Estimated by a model fitted to DFT

Task: estimate the estimated r2SCAN+rVV10 result for the TiAl(101)–Mo2N(100) (anti-anatase structure) interface (remark: this method has passed no lab check, and failed one on pairs that react).
Answer: separation work 3.75 J/m²

Task: estimate the estimated r2SCAN+rVV10 result for Fm-3m LiF(100) on I4/mmm K2UO4(001).
Answer: ideal work of separation (W_sep) 0.36 J/m²

Task: estimate the estimated r2SCAN+rVV10 result for Cmcm ScSi(010) on P6/mmm ThNi2(10-11).
Answer: ideal work of separation (W_sep) 2.44 J/m²

Task: estimate the estimated r2SCAN+rVV10 result for tetragonal Ni2B(110) grown on cubic HoRh(110).
Answer: ideal work of separation (W_sep) 3.59 J/m²

Task: estimate the estimated r2SCAN+rVV10 result for trigonal ZrTe2(0001) grown on trigonal Ta2C(10-10).
Answer: ideal work of separation (W_sep) 1.89 J/m²

Q: What does estimated r2SCAN+rVV10 give for Im-3m Nb(110) on Cmce CoGe2(201)?
A: The ideal work of separation (W_sep) is 3.94 J/m².

Task: estimate the estimated r2SCAN+rVV10 result for hexagonal NbN(10-10) grown on tetragonal FeNi(001).
Answer: ideal work of separation (W_sep) 3.7 J/m²

Task: estimate the estimated r2SCAN+rVV10 result for cubic ZrRu(100) grown on orthorhombic TiSi(210).
Answer: ideal work of separation (W_sep) 4.11 J/m²

Q: What does estimated r2SCAN+rVV10 give for orthorhombic SrIn2O4(001) grown on cubic NaF(100)?
A: The ideal work of separation (W_sep) is 0.82 J/m².

Task: estimate the estimated r2SCAN+rVV10 result for cubic ScAs(100) grown on tetragonal BaWO4(001) (remark: this method failed a lab check: work of separation).
Answer: ideal work of separation (W_sep) 1.16 J/m²

Q: What does estimated r2SCAN+rVV10 give for tetragonal Mo2B(101) grown on orthorhombic NiGe(001)?
A: The ideal work of separation (W_sep) is 3.78 J/m².

Q: What does estimated r2SCAN+rVV10 give for cubic Rh2P(111) grown on hexagonal WSe2(0001) (remark: this method failed a lab check: work of separation)?
A: The ideal work of separation (W_sep) is 0.77 J/m².

Q: What does estimated r2SCAN+rVV10 give for hexagonal LaGa2(10-11) grown on cubic CsPbF3(110) (remark: this method failed a lab check: work of separation)?
A: The ideal work of separation (W_sep) is 0.97 J/m².

Q: What does estimated r2SCAN+rVV10 give for cubic NbN(100) grown on cubic TiPtGe(110) (remark: this method failed a lab check: work of separation)?
A: The ideal work of separation (W_sep) is 2.35 J/m².

Q: What does estimated r2SCAN+rVV10 give for hexagonal Tc(10-10) grown on orthorhombic YScO3(001) (remark: this method failed a lab check: work of separation)?
A: The ideal work of separation (W_sep) is 1.85 J/m².

Q: What does estimated r2SCAN+rVV10 give for cubic ScAuSn(110) grown on cubic KH(110)?
A: The ideal work of separation (W_sep) is 0.87 J/m².

Q: What does estimated r2SCAN+rVV10 give for hexagonal BaAg5(10-10) grown on rhombohedral CuRhO2(01-12) (remark: this method failed a lab check: work of separation)?
A: The ideal work of separation (W_sep) is 2.07 J/m².

Q: What does estimated r2SCAN+rVV10 give for cubic TiRe(110) grown on hexagonal MoP(10-10)?
A: The ideal work of separation (W_sep) is 4.86 J/m².

Q: What does estimated r2SCAN+rVV10 give for tetragonal Cu2CdSiTe4(110) grown on tetragonal GeO2(100)?
A: The ideal work of separation (W_sep) is 0.42 J/m².

Task: estimate the estimated r2SCAN+rVV10 result for hexagonal TaB2(10-11) grown on hexagonal LaCu2(0001).
Answer: ideal work of separation (W_sep) 2.9 J/m²

Q: What does estimated r2SCAN+rVV10 give for Pm-3m TiIr3(100) on Im-3m Na(100)?
A: The ideal work of separation (W_sep) is 1.8 J/m².

Task: estimate the estimated r2SCAN+rVV10 result for tetragonal LaCuOS(001) grown on cubic Si(100).
Answer: ideal work of separation (W_sep) 2.55 J/m²

Task: estimate the estimated r2SCAN+rVV10 result for orthorhombic CrB(010) grown on cubic MgSe2(100) (remark: this method failed a lab check: work of separation).
Answer: ideal work of separation (W_sep) 2.39 J/m²

Task: estimate the estimated r2SCAN+rVV10 result for hexagonal Ti2GaC(0001) grown on cubic Sc3InN(111).
Answer: ideal work of separation (W_sep) 4.25 J/m²

Task: estimate the estimated r2SCAN+rVV10 result for orthorhombic V6Si5(011) grown on cubic ScRh3(110).
Answer: ideal work of separation (W_sep) 4.72 J/m²

Task: estimate the estimated r2SCAN+rVV10 result for tetragonal TiSb2(112) grown on cubic ScPt(111).
Answer: ideal work of separation (W_sep) 2.06 J/m²

Q: What does estimated r2SCAN+rVV10 give for cubic Co(111) grown on orthorhombic FeAl3Si2(001)?
A: The ideal work of separation (W_sep) is 3.75 J/m².

Q: What does estimated r2SCAN+rVV10 give for cubic Na2S(111) grown on cubic CdO(100)?
A: The ideal work of separation (W_sep) is 0.48 J/m².

Q: What does estimated r2SCAN+rVV10 give for Fm-3m Ir(100) on P213 PdGa(110)?
A: The ideal work of separation (W_sep) is 4.48 J/m².

Q: What does estimated r2SCAN+rVV10 give for rhombohedral As(0001) grown on orthorhombic ZrPtGe(001)?
A: The ideal work of separation (W_sep) is 1.33 J/m².

Q: What does estimated r2SCAN+rVV10 give for cubic Ag(111) grown on cubic HoHg(100)?
A: The ideal work of separation (W_sep) is 2.35 J/m².

Task: estimate the estimated r2SCAN+rVV10 result for orthorhombic ZrGe(010) grown on hexagonal Lu(0001).
Answer: ideal work of separation (W_sep) 2.83 J/m²